glassy Si₀.₆₉Al₀.₂Ta₀.₁₁O₀.₉₉₈N₀.₆₃₈ was studied in ML-r²SCAN (remark: a learned potential made the glass), where its formation energy equals -2.1 eV/atom.
amorphous Si22As9Se69 was studied in ML-r2SCAN+D3 (remark: a learned potential made the glass), where its formation energy equals -0.3 eV/atom.
Within ML-r²SCAN, glassy (SiO₂)₀.₇₉₅(Y₂O₃)₀.₁₁₄(Sc₂O₃)₀.₀₆₆(Al₂O₃)₀.₀₂₄ (remark: a learned potential made the glass) is found to have a formation energy of -3.2 eV/atom.
Within ML-r²SCAN, amorphous Ge66La19Sr15 oxide (remark: a learned potential made the glass) is found to have a formation energy of -2.6 eV/atom.
glassy (GeO₂)₀.₇₇₃(Al₂O₃)₀.₂₂₇ was studied in ML-r²SCAN (remark: a learned potential made the glass), where its formation energy equals -2.4 eV/atom.
glassy Ge₃₂Sb₁₅Se₄₁S₁₂ was studied in ML-r2SCAN+D3 (remark: a learned potential made the glass), where its formation energy equals -0.1 eV/atom.
Within ML-r2SCAN+D3, glassy Ge₁₉Te₁₇Se₁₆S₄₈ (remark: a learned potential made the glass) is found to have a formation energy of -0.1 eV/atom.
glassy Ge₃₀As₁₅Se₇S₄₈ was studied in ML-r2SCAN+D3 (remark: a learned potential made the glass), where its formation energy equals -0.2 eV/atom.
glassy (Al₂O₃)₀.₃₇₉(SiO₂)₀.₂₆₂(MgO)₀.₂₄₈(TiO₂)₀.₁₁ was studied in ML-r²SCAN (remark: a learned potential made the glass), where its formation energy equals -3.1 eV/atom.
glassy (SiO₂)₀.₇₉₁(Al₂O₃)₀.₀₇₉(La₂O₃)₀.₀₅₁(MgO)₀.₀₇₉ was studied in ML-r²SCAN (remark: a learned potential made the glass), where its formation energy equals -3.0 eV/atom.
Within ML-r²SCAN, glassy (La₂O₃)₀.₃₆₇(SiO₂)₀.₄₈₉(Sc₂O₃)₀.₀₇₂(TiO₂)₀.₀₇₂ (remark: a learned potential made the glass) is found to have a formation energy of -3.5 eV/atom.
Within ML-r2SCAN+D3, glassy Ga₄₇Se₅₃ (remark: a learned potential made the glass) is found to have a formation energy of -0.6 eV/atom.
amorphous Ti40Si36Al24 oxide was studied in ML-r²SCAN (remark: a learned potential made the glass), where its formation energy equals -3.0 eV/atom.
glassy Al₆₁Si₉Sb₂₀Se₁₀ was studied in ML-r2SCAN+D3 (remark: a learned potential made the glass), where its formation energy equals -0.6 eV/atom.
glassy Ge₄₆Sb₁₁Te₂₁Se₂₂ was studied in ML-r2SCAN+D3 (remark: a learned potential made the glass), where its formation energy equals 0.0 eV/atom.
glassy Pb₅Ga₄As₃₉Se₂₄S₂₈ was studied in ML-r2SCAN+D3 (remark: a learned potential made the glass), where its formation energy equals -0.1 eV/atom.